Q: What does ML-DFT-r2SCAN give for the (001) surface of CoNi4 (space group I4/m)?
A: The electron work function is 4.56 eV.

Task: estimate the ML-DFT-r2SCAN result for rhombohedral Fe3VSc2 (0001) (space group R-3m, no. 166).
Answer: electron work function 2.98 eV

Q: What does ML-DFT-r2SCAN give for orthorhombic Co3Si (021) (space group Pmmn, no. 59)?
A: The electron work function is 4.74 eV.

Q: What does ML-DFT-r2SCAN give for tetragonal InZn3Pd4Sr2 (001) (space group P-4m2, no. 115)?
A: The electron work function is 2.68 eV.